Machine-learning estimates for materials that may not exist

* Y₆MgBa₂O₆N₆ in P3m1, antisite Mg on the Ba sublattice: ML-r2SCAN with HSE06 band edges (remark: further charges may be stable) transition level above valence band (+1/0) 0.5 eV
* a-Ge₅₃Te₂₃Se₂₄: ML-r2SCAN (remark: a learned potential made the glass) static dielectric constant 26
* WBa₂O₂N₂ in C2/m: ML-r2SCAN, quasi-harmonic to first order mean linear thermal expansion at 300 K by r2SCAN 12 10⁻⁶/K
* amorphous S91Sc9 oxide: ML-HSE06 (remark: a learned potential made the glass) estimated gap with tail states 5.4 eV
* a-Al₀.₅Si₀.₃₂Ti₀.₁₈O₁.₃₆₁N₀.₂₅₉: ML-r2SCAN+rVV10 (remark: a learned potential made the glass) formation energy -2.8 eV/atom
* Au₁₆CdCa₈Ba₇Se₈S₂₄ in P1: ML-r2SCAN+rVV10 bulk modulus 46 GPa
* amorphous Hf77Fe12Si11 oxide: ML-r2SCAN+rVV10 (remark: a learned potential made the glass) formation energy -3.5 eV/atom
* Ga2AgP2O in C2/m: ML-r2SCAN formation energy -0.6 eV per atom
* Zr₃HfN₃ in Pm3̄m, neutral vacancy on the N sublattice, N-rich: ML-r2SCAN formation energy 3.4 eV
* FeAlB2 in I41/amd, (101) surface: ML-r2SCAN surface energy 1.9 J/m²
* a-SiO₂/a-HfO₂ (oxide layer: 50% Nd + 50% Dy): ML-r2SCAN (remark: a learned potential made the glass; this method failed a lab check; the HfO2 is largely crystalline) threshold shift -0.49 V
* ML BiOCl/AuAl₂(111): ML-r2SCAN+rVV10 unrelaxed work of separation 0.4 J/m²